These calculated values have been blurred a little, so none is exact.

Note on a defect pair of calcium on the gallium site and carbon on the gallium site in gallium nitride: lowest energy found relative to the nearest pair (charge 0, 4.5 Å apart) with approximate r2SCAN is about 1.18 eV.
Approximate PBE0 puts the transition level above valence band (+2/+1) for a defect pair of titanium on the gallium site and fluorine on the oxygen site in monoclinic gallium(III) oxide at 3.3 eV.
As for a defect pair of a fluorine interstitial and titanium on the silicon site in 4H-silicon carbide, the transition level above valence band (+1/-1) with approximate HSE06 comes out at 1.15 eV.
Using approximate r2SCAN, we find that the metastable transition level above valence band (-3/-4) for a defect pair of a lanthanum monovacancy and strontium on the lanthanum site in hexagonal lanthana is 0.56 eV.
Density functional theory with approximate r2SCAN puts the segregation energy (from the interior of GaN) for Fe in place of Ga or In at the interface of In0.25Ga0.75N on GaN(0001) (2.85×10¹⁴ per cm²) (remark: a nearly equal site gives another shift) at -0.1 eV.
Method: approximate r2SCAN; property: upper bound on the migration barrier (in all three dimensions); structure: interstitial gallium diffusion in lanthana (P-3m1, hexagonal, q = +3) (remark: The lowest form's or the saddle's largest moves, in the smaller cell and then in HSE06, add up to over 0.8 Å, so HSE06's value is less sure); value: about 2.4 eV.
The hole barrier from the first layer into the second that approximate HSE06 + SOC assigns to the Al0.625Ga0.375P0.3125Sb0.6875/In0.875Al0.125As0.1875P0.8125 interface (substrate: InP(001)) is about 0.7 eV.
With the approximate r2SCAN+rVV10 with HSE06 band edges functional, the hole barrier from the lower sheet into the upper for MoTeSe on WSe2 (remark: this method failed a lab check: barrier for holes) works out to about 0.3 eV.
Next is WS2 on WSi2N4 (remark: this method failed a lab check: barrier for holes), where approximate r2SCAN+rVV10 with HSE06 band edges puts the hole barrier from the lower sheet into the upper at 0.1 eV.
